| Compound | Symmetry | Case | Functional | Result |
|---|---|---|---|---|
| CsIn5O8 | C2/m, #12 | - | ML-r2SCAN | phonon zero-point energy E_ZP 55.6 meV atom⁻¹ |
| BaMo2O6 | C2/m, #12 | - | ML-r²SCAN+U | FM stabilisation energy against the most favourable competing order -7 meV per magnetic atom |
| Ag6(PF6)F6 | R-3, #148 | - | ML-r2SCAN | calculated density 5.24 g/cm3 |
| P-3m1 SrMg2N2(10-11)/P63mc CdSe(10-10) heterostructure | - | - | ML-r²SCAN+rVV10 with HSE06 band edges | CBO (SrMg2N2 − CdSe) 2.10 eV |
| MgCo2Si3N6 | Pna21, #33 | for T = 300 K | ML-r2SCAN | cutoff frequency for 50% of the phonon heat transport 84.6 1/cm |
| Mg2CrAg4B18Mo2 | P21/c | - | ML-r2SCAN | root-mean-square Fermi velocity 3.57 ×10⁵ m/s |
| LaIn2GaAl | I-42m, #121 | - | ML-r2SCAN | P-wave velocity V_P 3.61 km/s |
| La13CoSb6Te2As2 | I-42m, #121 | - | ML-r²SCAN+rVV10 | interband contribution to ε_2 at 1.25 eV 10.3 |